Within ML-r²SCAN, La3Ag4Pt4 (space group Immm) is found to have a reflectance at 450 nm of 47 %.
β-Ta2N(10-10) on trigonal hafnium disulfide (0001) was studied in ML-r2SCAN+rVV10, where its shortest interfacial contact distance equals 2.4 Å.
Sc2IrO5 (space group P21/c) was studied in ML-r²SCAN, where its DOS spin polarization at EF equals -79 %.
PuTi2Ga2 (space group I4/mmm) was studied in ML-r²SCAN, where its abs. cross section per particle volume (small sphere in water, 700–1350 nm) equals 5.2 μm²/μm³.
Hf3Sc4Ni3Rh3Au6 (space group Cm) was studied in ML-r²SCAN, where its volume equals 17 Å³/atom.
Within ML-r2SCAN + spin-orbit coupling, KNaPtF6 (space group P312) is found to have a SOC-induced valence-band spin splitting of 34.4 meV.
AlV3GeIrRu2 (space group I4/mmm) was studied in ML-r2SCAN+rVV10, where its magnitude of the spin polarization at the Fermi level equals 15 %.
Within ML-r2SCAN+U shifted to the HSE06 gap, CaNiMoIrO6 (space group P-1) is found to have a birefringence Δn at long wavelengths of 0.4.
Within ML-r2SCAN+rVV10 shifted to the HSE06 gap, C18H14Cl4CoN4O10 (space group P-1) is found to have a long-wavelength refractive index of 1.8.
Within ML-r²SCAN, Li4Mg3ThS8 (space group R-3m) is found to have an ε″ (interband, 5 eV) of 4.8.
SbYAsTe (space group R3m) was studied in ML-r2SCAN+rVV10, where its ħω_p,min equals 2.9 eV.
Na3SF (space group Pm-3m) was studied in ML-r2SCAN shifted to the HSE06 gap, where its Vd equals 20.